Calculated results with some random noise added

We ran approximate HSE06 on titanium in place of one aluminum atom paired with an yttrium atom occupying an aluminum site in wurtzite AlN and found that its binding energy for Ti_Al(-1) + Y_Al(0) → Ti_Al–Y_Al(-1) is 0.19 eV. We ran approximate HSE06 on copper in place of one zinc atom next to nitrogen on the oxygen site in wurtzite ZnO and found that its binding energy associated with Cu_Zn(0) + N_O(+2) → Cu_Zn–N_O(+2) is 1.45 eV. We ran approximate HSE06 on a complex of a F interstitial and interstitial H in α-quartz SiO2 in P3221 (remark: F_i can rearrange into a lower defect) and found that its binding energy for F_i(0) + H_i(+1) → F_i–H_i(+1) is -0.02 eV. We ran approximate HSE06 on the nearest-neighbour configuration of one Y atom in place of a host Hf atom and Ca on the Hf sublattice in monoclinic HfO2 (remark: the host may rearrange around Ca_Hf–Y_Hf(0); the host may rearrange around Ca_Hf(0)) and found that its binding energy, neutral complex from neutral partners is 0.56 eV. We ran approximate HSE06 on the Sb_Si-C_i complex in silicon and found that its binding energy (positive if they attract) (Sb_Si(+1) + C_i(0) → Sb_Si–C_i(+1)) is 0.1 eV. We ran approximate HSE06 on interstitial H and one Y atom in place of a host Zr atom side by side in m-ZrO2 and found that its association energy for Y_Zr(-1) + H_i(-1) → Y_Zr–H_i(-2) is -0.64 eV. We ran approximate HSE06 on a nearest-neighbor pair of substitutional Y on the Al sublattice and a Hf atom occupying an Al site in α-Al2O3 and found that its energy lowering upon pairing, Hf_Al(0) + Y_Al(0) → Hf_Al–Y_Al(0) is 0.62 eV. We ran approximate HSE06 on the C_O-N_O pair in Hf0.5Zr0.5O2 in hafnia's polar orthorhombic form, with Hf and Zr in alternate (001) planes (remark: the host may rearrange around C_O–N_O(+7); C_O–N_O(+7) may not be converged; the host may rearrange around C_O(+6); C_O(+6) may not be converged; the host may rearrange around N_O(+7); N_O(+7) may not be converged; a level of C_O–N_O may be missing) and found that its binding energy when E_F lies at the host's own trapped hole's level is -4 eV. When substitutional silicon on the arsenic sublattice paired with a V_Ga vacancy in zinc-blende GaAs in F-43m is calculated with approximate HSE06 (remark: Si_As–v_Ga can rearrange into a lower defect; v_Ga can rearrange into a lower defect), the binding energy for E_F pinned at mid-gap is -0.04 eV. When a Li_Zn substitution next to magnesium on the zinc site in InGaZnO4 in P2/m (an ordered alloy) is calculated with approximate HSE06, the association energy for Li_Zn(+1) + Mg_Zn(0) → Li_Zn–Mg_Zn(+1) is 0.15 eV. When Mg substituting for Ga immediately neighbouring the P vacancy in zinc-blende GaP is calculated with approximate HSE06 (remark: v_P can rearrange into a lower defect), the stabilization energy of the pair in Mg_Ga(-1) + v_P(+3) → Mg_Ga–v_P(+2) is 1.29 eV. When an empty C lattice site and Mg at a site normally held by C on neighbouring sites in diamond (C) is calculated with approximate HSE06, the binding energy (positive if they attract) (Fermi level at mid-gap) is 8.39 eV. We ran approximate HSE06 on a nearest-neighbor pair of interstitial O and a Zr_Y substitution in cubic Y2O3 and found that its pair binding energy for a Fermi level at the host's own trapped hole's level is -0.66 eV. When substitutional P on the Si site with one La atom in place of a host Zr atom as its nearest neighbour in ZrSiO4 in I41/amd is calculated with approximate HSE06, the binding energy for E_F pinned at the valence band's top is 0.18 eV. We ran approximate HSE06 on the nearest-neighbour configuration of P at a site normally held by C and the O_C substitutional defect in 4H-SiC and found that its binding energy with pair and constituents neutral is 0.97 eV. We ran approximate HSE06 on the V_N defect and a single B vacancy side by side in BN in F-43m (remark: v_N can rearrange into a lower defect) and found that its reaction energy gain for v_B(0) + v_N(+2) → v_B–v_N(+2) is 3.22 eV. When the F_O substitutional defect as a nearest neighbour of F at a site normally held by O in bixbyite In2O3 is calculated with approximate HSE06, the binding energy in the neutral charge state is -0.18 eV. We ran approximate HSE06 on the P_Si-Sn_Ge complex in zinc-blende SiGe (an ordered alloy) (remark: P_Si–Sn_Ge(+1) can rearrange into a lower defect; P_Si(+1) can rearrange into a lower defect; Sn_Ge(0) can rearrange into a lower defect) and found that its binding energy of the neutral pair is 0.17 eV. We ran approximate HSE06 on a single N atom replacing P directly beside N substituting for P in cubic InP in F-43m and found that its binding energy (positive if they attract) (N_P(0) + N_P(0) → N_P–N_P(0)) is 0.1 eV. When the In-on-Ga substitution next to Al on the Ga sublattice in beta-Ga2O3 in C2/m is calculated with approximate HSE06, the reaction energy gain for Al_Ga(0) + In_Ga(0) → Al_Ga–In_Ga(0) is 0.01 eV. When interstitial Ga paired with the Fe_Ga substitutional defect at nearest-neighbour distance in wurtzite GaN is calculated with approximate HSE06 (remark: Fe_Ga–Ga_i(+1) has rearranged away from the named sites), the neutral binding energy is 3.05 eV. We ran approximate HSE06 on the first-neighbour pair formed by a single Si atom replacing N and the O_N substitutional defect in β-Si3N4 in P63/m (remark: the host may rearrange around O_N(-1)) and found that its pair binding energy (O_N(-1) + Si_N(-1) → O_N–Si_N(-2)) is 0.63 eV. When N substituting for Ge and the C-on-Ge substitution on neighbouring sites in germanium is calculated with approximate HSE06, the energy released by the reaction C_Ge(0) + N_Ge(0) → C_Ge–N_Ge(0) is 0.24 eV. When the N_O-Y_Ge pair in quartz-type GeO2 is calculated with approximate HSE06 (remark: N_O–Y_Ge can rearrange into a lower defect; Y_Ge can rearrange into a lower defect), the pair binding energy at total charge -2 is -0.27 eV.